A fitted model's guesses for known or invented materials

We ran ML-r2SCAN on monoclinic La6RhPtAg2 (P21/c, no. 14) and found that its ħω_p is 1.92 eV. We ran ML-r2SCAN with HSE06 band edges on Pd2Ga on GaAs(001) (remark: this method failed a lab check) and found that its n-type barrier height is 0.77 eV. We ran ML-r2SCAN+rVV10 on rhombohedral Ag3Bi3NpS8 (R-3m, no. 166) (remark: without LO-TO splitting) and found that its maximum zone-center phonon frequency (no LO-TO splitting) is 269 cm^-1. When HfIr3 on InAlP2(001) is calculated with ML-r2SCAN with HSE06 band edges (remark: this method failed a lab check), the n-type barrier height is 0.99 eV. We ran ML-r2SCAN+rVV10 with HSE06 band edges on tetragonal strontium peroxide (001) covered by orthorhombic Nb3B4(001) (remark: this method failed a lab check) and found that its n-type barrier height is 2.91 eV. We ran ML-r2SCAN with HSE06's shift on amorphous Ba0.17Te0.46Se0.37 (remark: a learned potential made the glass; this method failed a lab check) and found that its estimated Tauc optical gap is 1.00 eV. When ErNiNbO5 (P-1) is calculated with ML-HSE06 (remark: 4f levels left out), the estimated band-gap energy is 4.24 eV. When triclinic CsSc3In2Se6 (P-1, no. 2) is calculated with ML-r2SCAN, the Tr(κ_L)/3 of the isotopically pure material at room temperature (BTE, r2SCAN functional) is 0.70 W m-1 K-1. We ran ML-HSE06 + spin-orbit coupling on the germanium/Si1−xGex (x = 0.71875) heterojunction, pseudomorphic on GaAs(001) (remark: this method failed a lab check) and found that its valence-band edge of the first layer above that of the second layer is 0.21 eV. We ran ML-r2SCAN with HSE06 band edges on the Hf_i defect in monoclinic HfF4 (P21/c, no. 14) (at the chemical potential limit most favorable to the defect) (remark: further charges may be stable) and found that its energy of defect formation with the Fermi level at the gap centre is -2.31 eV. We ran ML-RPBE on a hexagonal FeNb4Se8(10-10) slab (P63/mmc, no. 194) and found that its E_ads(O) from RPBE is -1.31 eV. We ran ML-r2SCAN on a dilute P dopant in cubic Pt (Fm-3m, no. 225) and found that its E_sol relative to the pure solute element is 0.37 eV. When amorphous Al64Si23Y13 oxide is calculated with ML-r2SCAN with HSE06's shift (remark: a learned potential made the glass; this method failed a lab check), the estimated Tauc optical gap is 6.13 eV. When the (211) surface of Mg5Ag2Ga (I4/mcm) is calculated with ML-r2SCAN, the work function Φ is 3.82 eV. We ran ML-HSE06 + spin-orbit coupling on AlAs0.6875P0.3125/GaP on GaAs(001) (remark: this method failed a lab check) and found that its conduction-band edge of the second layer above that of the first layer is 0.06 eV. We ran ML-r2SCAN+rVV10 on an orthorhombic C7H6NNaSe3S2(001) slab (P212121, no. 19) (from the bulk band edges) and found that its ionization potential (IP) is 5.19 eV. When tetragonal calcium hydride iodide (001) covered by tetragonal titanium trialuminide (001), coincidence cell 2 is calculated with ML-r2SCAN+rVV10 with HSE06 band edges (remark: this method failed a lab check), the n-type barrier height is 0.81 eV. When the BaxPb1−xTiO3 (x = 0.5)/potassium tantalate heterojunction, pseudomorphic on SrTiO3(001) is calculated with an ML model of a dielectric-dependent hybrid + spin-orbit coupling (remark: this method failed a lab check), the conduction-band edge of the second layer above that of the first layer is 0.15 eV. We ran ML-r2SCAN with HSE06 band edges on Mg5Ga2 on diamond(001) (remark: this method failed a lab check) and found that its n-type barrier height is 4.42 eV. We ran ML-r2SCAN with HSE06 band edges on the H_i defect in orthorhombic BaCa2O3 (Immm, no. 71) (at the chemical potential limit most favorable to the defect) (remark: further charges may be stable) and found that its energy of defect formation with the Fermi level at the gap centre is 0.81 eV. When a monoclinic Ba3InNi3(10-1) slab (C2/m, no. 12) is calculated with ML-r2SCAN, the work function Φ is 2.18 eV. We ran ML-PBEsol + spin-orbit coupling on hexagonal RhCaIn (P-6m2, no. 187) and found that its intrinsic resistivity at 300 K is 19.7 uOhm cm. We ran ML-DD-RSH-CAM on the N_S defect in stannite Ag2ZnSnS4 (remark: further charges may be stable) and found that its acceptor ionization energy (0/−) is 1.08 eV. When Sr2Co3PdGe4 (P-4m2) is calculated with ML-r2SCAN, the heat of formation is -0.38 eV per atom. When tetragonal CaTcO4 (I41/a, no. 88) is calculated with ML-r2SCAN, the shear modulus is 37.1 GPa. When amorphous Si68Bi23Ge9 oxide is calculated with ML-r2SCAN+rVV10 (remark: a learned potential made the glass), the mass density ρ_m is 3.91 g/cm3. We ran ML-r2SCAN+rVV10 with HSE06 band edges on orthorhombic CaPtO3(001) covered by orthorhombic Zr3AlN(001) (remark: this method failed a lab check) and found that its n-type barrier height is 1.45 eV. We ran ML-r2SCAN with HSE06 band edges on the Vac_Ca defect in monoclinic Ba2CaSb2 (P21/c, no. 14) (remark: further charges may be stable) and found that its acceptor ionization energy (0/−) is 0.42 eV. When Ru2Si/gallium arsenide (110) is calculated with ML-r2SCAN, the interfacial energy per unit area (γ_int) is 1.00 J/m^2. When a B2 YPd(111) slab is calculated with ML-r2SCAN, the work function Φ is 3.10 eV. When cubic lithium oxide (111)/orthorhombic ScAlN2(100) [wurtzite (11-20)] is calculated with ML-r2SCAN+rVV10 (remark: this method failed a lab check), the work of separation per unit area is 1.29 J/m^2. When monolayer antimonene on Sc(0001) is calculated with ML-r2SCAN+rVV10 with HSE06 band edges (remark: this method failed a lab check), the n-type barrier height is 1.05 eV.